Q: What does an ML model of an optimally tuned hybrid with spin-orbit coupling give for Be4Sb2Te3 (space group P-4m2)?
A: The predicted bandgap is 1.58 eV.

Q: What does ML-HSE06 give for Pd3Te8 (space group R-3)?
A: The predicted bandgap is 0.00 eV.

Task: estimate the ML-HSE06 result for Br₂HgPb (space group R3̄m, No. 166).
Answer: predicted bandgap 2.39 eV

Task: estimate the ML-HSE06 result for AmCe₅P₆ (space group C2/m, No. 12).
Answer: predicted bandgap 0.00 eV

Q: What does an ML model of an optimally tuned hybrid with spin-orbit coupling give for SrAs2O6 (space group P21/c)?
A: The predicted bandgap is 6.12 eV.

Q: What does ML-HSE06 give for Ag₂Mg₂O₅Si (space group Ibam, No. 72)?
A: The predicted bandgap is 2.28 eV.

Task: estimate the ML-HSE06 result for Al₄C₃LaN (space group Cm, No. 8).
Answer: predicted bandgap 1.13 eV

Q: What does ML-HSE06 give for SnIr2O6 (space group R-3m)?
A: The predicted bandgap is 0.04 eV.

Task: estimate the ML-HSE06 result for CdIn10Ge2Se8S12 (space group P1).
Answer: predicted bandgap 2.12 eV

Q: What does ML-HSE06 give for KYTeS (space group P21/c)?
A: The predicted bandgap is 2.10 eV.

Task: estimate the ML-HSEsol result for Li4Sr4Sb3As (space group Pmc21).
Answer: predicted bandgap 1.31 eV

Task: estimate the ML-HSE06 result for Cu₁₅O₁₇Sb₂Y₃ (space group P2/c, No. 13).
Answer: predicted bandgap 1.91 eV